Machine-learning estimates, not calculations

monoclinic HfO2 in P21/c, In_Hf-La_Hf pair by surrogate HSE06 → fixed-charge binding energy (q = 0) 1.25 eV